Crystal & Symmetry & Theory & Electrical resistivity at 300 K [micro-ohm cm] \\
\hline
La$_{6}$ZnIn & No. 139 & ML-DFT-r2SCAN & 123 \\
Sc$_{6}$Mn$_{9}$NbCr$_{3}$Os & No. 6 & ML-PBEsol + SOC & 157 \\
LuHf$_{2}$NbSe$_{2}$N$_{2}$ & No. 166 & ML-DFT-r2SCAN & 52 \\
GeRuO$_{4}$ & No. 65 & ML-DFT-r2SCAN & 35 \\
Mg$_{2}$Ta$_{5}$Al$_{2}$Ga$_{3}$Ir$_{5}$Rh$_{3}$ & No. 187 & ML-DFT-r2SCAN & 66 \\
VFe14Ge & Pm-3m & ML-DFT-r2SCAN & 31 \\
Cu$_{2}$ZrPd & No. 225 & ML-DFT-r2SCAN & 27 \\
BaCuGe$_{3}$ & No. 107 & ML-DFT-r2SCAN & 19 \\
HfOsB$_{4}$ & No. 187 & ML-DFT-r2SCAN & 29 \\
Ca$_{4}$Zn$_{2}$CrRh & No. 25 & ML-DFT-r2SCAN & 42 \\
ZrTi$_{7}$Sb$_{8}$ & No. 83 & ML-PBEsol + SOC & 49 \\
Au$_{2}$PtAl & No. 82 & ML-DFT-r2SCAN & 19 \\
Sc3Ni2P3Pd & R3m & ML-DFT-r2SCAN & 54 \\
Ti$_{3}$TlV$_{2}$ & No. 65 & ML-DFT-r2SCAN & 109 \\
SrMnSn$_{3}$ & No. 221 & ML-DFT-PBEsol & 65 \\
NbGaSi & No. 63 & ML-DFT-PBEsol & 19 \\